Machine-learning estimates, not calculations

Formula; Theory; Remark; Interfacial work of separation [J/m^2]
I4/mmm MoSi2(001)/P42/ncm AuI(001); ML-estimated r2SCAN+rVV10; this method failed a lab check: work of separation; 0.73
Fd-3m LaRh2(111)/P63/mmc Mo2GaC(0001); ML-estimated r2SCAN+rVV10; -; 3.29